Formula  Theory  Remark  Effective work function (EWF) [eV]
NiMn in contact with Al₂O₃, with 4.5 O/nm² at the interface  ML-r2SCAN meta-GGA  a learned potential made the glass; this method failed a lab check  5.12
largely disordered Au3Lu on amorphous Al2O3 with 7 O/nm² between them  ML-r2SCAN meta-GGA  a learned potential made the glass; this method failed a lab check  5.19
Hf3Lu on amorphous ZrO2 with 2 O/nm² between them  ML-r2SCAN meta-GGA  a learned potential made the glass; this method failed a lab check  3.55
AlSi₃ in contact with SiO₂  ML-r2SCAN meta-GGA  a learned potential made the glass; this method failed a lab check  3.96
crystalline Ti₃Mo in contact with HfO₂, with 2 O/nm² at the interface  ML-r2SCAN meta-GGA  a learned potential made the glass; this method failed a lab check  3.63
crystalline AlZr on amorphous Al2O3 with 4.5 O/nm² between them  ML-r2SCAN meta-GGA  a learned potential made the glass; this method failed a lab check  3.56
crystalline Mo3WN4 on amorphous SiO2  ML-r2SCAN meta-GGA  a learned potential made the glass; this method failed a lab check  4.17
Sr3Y on amorphous ZrO2  ML-r2SCAN meta-GGA  a learned potential made the glass; this method failed a lab check  3.54
Re₃Lu in contact with ZrO₂  ML-r2SCAN meta-GGA  a learned potential made the glass; this method failed a lab check  3.66
crystalline Ir3Cu on amorphous ZrO2 with 2 O/nm² between them  ML-r2SCAN meta-GGA  a learned potential made the glass; this method failed a lab check  5.13
largely disordered Zn₃W in contact with HfO₂  ML-r2SCAN meta-GGA  a learned potential made the glass; this method failed a lab check  3.91
largely disordered NbTl in contact with ZrO₂, with 4.5 O/nm² at the interface  ML-r2SCAN meta-GGA  a learned potential made the glass; this method failed a lab check  4.15
crystalline TcWC₂ in contact with ZrO₂, with 2 O/nm² at the interface  ML-r2SCAN meta-GGA  a learned potential made the glass; this method failed a lab check  4.67
NbW in contact with HfO₂  ML-r2SCAN meta-GGA  a learned potential made the glass; this method failed a lab check  3.77
Lu₃Fe in contact with SiO₂  ML-r2SCAN meta-GGA  a learned potential made the glass; this method failed a lab check  3.27
Pb₃V in contact with SiO₂  ML-r2SCAN meta-GGA  a learned potential made the glass; this method failed a lab check  3.97
crystalline Ag₃Nb in contact with HfO₂, with 7 O/nm² at the interface  ML-r2SCAN meta-GGA  a learned potential made the glass; this method failed a lab check  4.82
Sr₃Nb in contact with ZrO₂  ML-r2SCAN meta-GGA  a learned potential made the glass; this method failed a lab check  3.54
Hf₃Mo in contact with Al₂O₃, with 7 O/nm² at the interface  ML-r2SCAN meta-GGA  a learned potential made the glass; this method failed a lab check  3.43
Be₃Fe in contact with HfO₂  ML-r2SCAN meta-GGA  a learned potential made the glass; this method failed a lab check  3.58
Ni₃Mo in contact with ZrO₂  ML-r2SCAN meta-GGA  a learned potential made the glass; this method failed a lab check  4.35
crystalline AuRe in contact with ZrO₂  ML-r2SCAN meta-GGA  a learned potential made the glass; this method failed a lab check  4.50
Sr₃Tc in contact with Al₂O₃  ML-r2SCAN meta-GGA  a learned potential made the glass; this method failed a lab check  3.26
Ba3Ta on amorphous Al2O3  ML-r2SCAN meta-GGA  a learned potential made the glass; this method failed a lab check  3.26
Tc₃Pt in contact with ZrO₂, with 7 O/nm² at the interface  ML-r2SCAN meta-GGA  a learned potential made the glass; this method failed a lab check  5.23
crystalline Nb₃Ta in contact with HfO₂, with 7 O/nm² at the interface  ML-r2SCAN meta-GGA  a learned potential made the glass; this method failed a lab check  4.02
largely disordered CuSr in contact with SiO₂  ML-r2SCAN meta-GGA  a learned potential made the glass; this method failed a lab check  2.90
crystalline Ru₃Sc in contact with Al₂O₃, with 7 O/nm² at the interface  ML-r2SCAN meta-GGA  a learned potential made the glass; this method failed a lab check  4.52
crystalline TcLu in contact with Al₂O₃  ML-r2SCAN meta-GGA  a learned potential made the glass; this method failed a lab check  3.49
crystalline Zr₃Hf in contact with HfSiO₄, with 4.5 O/nm² at the interface  ML-r2SCAN meta-GGA  a learned potential made the glass; this method failed a lab check  3.90
Nb₃Mn in contact with SiO₂  ML-r2SCAN meta-GGA  a learned potential made the glass; this method failed a lab check  3.93
crystalline Mo₃Ti in contact with Al₂O₃  ML-r2SCAN meta-GGA  a learned potential made the glass; this method failed a lab check  4.15